# Machine-learning estimates for real and hypothetical materials (not first-principles results)

At the ML-r2SCAN with HSE06 band edges level, the Si(110)/La3Te4 interface (remark: this method failed a lab check) shows an electron barrier of 0.40 eV.
At the ML-DFT (r2SCAN) level, KNa4PdPb3F15 in P-1 shows a mean electron effective mass of 12.1 electron masses.
According to ML-DFT (r2SCAN), a dilute As dopant in Ti in P6_3/mmc has a heat of solution from its element of -1.67 eV.
At the ML-r2SCAN+rVV10 with HSE06 band edges level, 1L-PbI2 contacted by HfTe2 (remark: this method failed a lab check) shows an electron barrier of 0.64 eV.
At the ML-r2SCAN+rVV10 with HSE06 band edges level, LaAlO3(10-14) (R-3c) covered by ZrO2(111) (Fm-3m) shows a valence offset (film less substrate) of 0.25 eV.
According to ML-DFT (r2SCAN), Ru2Cu2O5 in P1 has an estimated band gap of 0.00 eV.
According to ML-r2SCAN+rVV10 with HSE06 band edges, Si(111) (Fd-3m) covered by CaI2(0001) (P-3m1), fit 2 has a valence offset (film less substrate) of -1.94 eV.
According to ML-DFT (r2SCAN), InSc2YSe3S3 in P-1 has a shear modulus of 28.4 GPa.
At the ML-r2SCAN+rVV10 with HSE06 band edges level, a S-on-Tc antisite in trigonal Tc2TeS3 in P3m1, #156 (remark: further charges may be stable) shows a transition level above valence band (0/-1) of 0.57 eV.
According to ML-r2SCAN+rVV10, Mo(110) on YSi(010) (CrB structure) (remark: this method failed a lab check) has a work of separation of 2.81 J/m².
At the ML-r2SCAN+U level, V3Ba2O9 in Cc shows a formation energy of -2.86 eV per atom.
At the ML-DFT (r2SCAN) level, SnNiHf2 in P4/mmm shows an estimated band gap of 0.00 eV.